Predictions of a model fitted to DFT.

When the point defect N_i in YTm2N3 in P-3m1 is calculated with ML-HSE (remark: further charges may be stable; 4f levels left out), the acceptor ionization energy (0/−) is 0.91 eV.
When ZrO2 with a largely disordered AgAl overlayer, with 2 O/nm² at the interface is calculated with ML-r²SCAN (remark: a learned potential made the glass; this method failed a lab check), the effective work function (EWF) is 3.63 eV.
We ran ML-r2SCAN and r2SCAN+rVV10 on K2AgSb in Cmcm and found that its ε(0) is 10.2.
We ran ML-r²SCAN on Li7Ba6Cu3MgGe4C2S24 in P1 and found that its bulk elastic modulus is 38.4 GPa.
When a-As0.51S0.36Ga0.13 is calculated with ML-r2SCAN+rVV10 (remark: a learned potential made the glass), the Young modulus is 28.6 GPa.
When tetragonal Ba4Sb2O(001)/orthorhombic Ti3B4(001) is calculated with ML-r2SCAN+rVV10 (remark: this method failed a lab check), the work of separation W_sep is 1.14 J/m2.
We ran ML-HSE on Zn2FeNi3F12 in P-1 and found that its high-frequency dielectric constant is 2.36.
We ran ML-r2SCAN, from the Fermi surface on HfZrTa4Cu2N2 in P-62m and found that its average unscreened plasma frequency is 3.06 eV.
When the triclinic HfZrO4(001) [baddeleyite (001)]/cubic B(110) heterojunction is calculated with ML-r2SCAN+rVV10 with HSE06 band edges, the band offset VBM(HfZrO4) − VBM(B) is -3.67 eV.
We ran ML-r2SCAN+rVV10 on a-S0.48Ge0.25Te0.17P0.1 (remark: a learned potential made the glass) and found that its Young modulus is 18.3 GPa.
When a-La0.44Ta0.38Nb0.18O2.06 is calculated with ML-r2SCAN with HSE06's shift (remark: a learned potential made the glass; this method failed a lab check), the estimated Tauc gap energy E_T is 4.76 eV.
We ran ML-r²SCAN on BaCa2SiMo2O11 in R3c and found that its G is 30.3 GPa.
When Cs2AgSbTe4 in Fddd is calculated with ML-HSE, the estimated energy gap is 0.89 eV.
We ran ML-r²SCAN on Y3Ni2 in C2/m and found that its E_form is -0.26 eV per atom.
When BiNbO4 in P3121 is calculated with ML-HSE, the estimated energy gap is 4.86 eV.
We ran ML-r²SCAN on NaSc7ZrSi9 in Cmcm and found that its G is 63 GPa.
We ran ML-r²SCAN on a (010)-oriented surface of PrPdGa2 in Cmcm and found that its work function φ is 2.95 eV.
When Ir in dilute solid solution in Mo is calculated with ML-r²SCAN, the solution energy relative to the elemental solute is 0.34 eV.
When As on Se's site in Si2Se3S in Cm is calculated with ML-r2SCAN+rVV10 with HSE06 band edges (remark: further charges may be stable), the acceptor ionization energy (0/−) is 1.78 eV.
We ran ML-r²SCAN on MgSn2Te3 in R3m and found that its E_form is -0.49 eV per atom.
We ran ML-r²SCAN on the (100) surface of Mn2VSe3 in Ibam and found that its valence band maximum below the vacuum level is 5.25 eV.
We ran ML-r2SCAN+rVV10 on the ReB2(10−10)–Ti(0001) interface (remark: this method failed a lab check) and found that its work of separation W_sep is 6.06 J/m2.
We ran ML-r²SCAN on Lu2SbTe in P63/mmc and found that its estimated energy gap is 0.00 eV.
We ran ML-r2SCAN with HSE06 band edges on the Pt3In–GaN(0001) interface (remark: this method failed a lab check) and found that its n-SBH is 1.45 eV.
We ran ML-r²SCAN on the Sc–Rh antisite pair in Rh7ScO12 in C2/c (charge: 0) and found that its energy cost of swapping two nearby atoms is 0.45 eV.
We ran ML-r2SCAN+rVV10 on Ge12Se9SO2 in P2/c and found that its hole eff. mass is 0.56 m_e.
We ran ML-HSE on the point defect V_Pb in Na2Pb3ThS6 in C2/m (remark: further charges may be stable) and found that its acceptor ionization energy (0/−) is 0.16 eV.
We ran ML-r²SCAN on ordered In2Si0.125Ge0.875O5 in Pnma and found that its G is 55 GPa.
We ran ML-r²SCAN on the (10-1) surface of Ca2PtGe in P21/m and found that its work function φ is 2.46 eV.
We ran ML-r²SCAN on MgCu2Sn in Fm-3m and found that its bulk elastic modulus is 91 GPa.
When CdxMg1−xTe (x = 0.9375)/Cd0.625Mg0.375Se0.0625Te0.9375 on Hg0.3125Cd0.6875Te(001) is calculated with ML-HSE06+SOC (remark: this method failed a lab check), the band offset VBM(Cd0.9375Mg0.0625Te) − VBM(Cd0.625Mg0.375Se0.0625Te0.9375) is 0.20 eV.
When IrPt6Zn in C2/m is calculated with ML-r²SCAN, the bulk elastic modulus is 262 GPa.